These calculated values have been blurred a little, so none is exact.

Entry for the In_Si defect coordinated to 2 Ge and 2 Si at site 1 in plane 3 of Si₀.₅Ge₀.₅/a-Ti₀.₅₀(Si,Ge)0.50 junction sample 10: approximate r2SCAN (VASP, relaxed) shift of the electron barrier = about 0.22 eV.
The approximate r2SCAN (Ansatz, on VASP's structure) value of the shift of the electron barrier for S substituting for Si in atomic layer 2 of the interface between amorphous Co₀.₅₀Si₀.₅₀ and Si (site 4, coordinated by 1 Co and 4 Si, sample 2) is about -0.4 eV.
Property: shift of the electron barrier; system: Sb for Si in plane 5 (site 1, with 1 Ge and 3 Si as neighbours) at a contact of amorphous Ti0.50(Si,Ge)0.50 on Si0.5Ge0.5, wide sample 2; approximate r2SCAN (VASP, relaxed) value: -0.44 eV.
For C in a void of the film (site 2, with no as neighbours) at a contact of amorphous Ti0.33Si0.67 on Si, sample 3, the shift of the electron barrier at the approximate r2SCAN (VASP, relaxed) level of theory is 0.08 eV.
In the case of P substituting for Si in atomic layer 2 of the interface between amorphous Ti₀.₅₀Si₀.₅₀ and Si (site 2, coordinated by 1 Ti and 4 Si, sample 7), the shift of the electron barrier from approximate r2SCAN (Ansatz, unrelaxed) is about -0.18 eV.
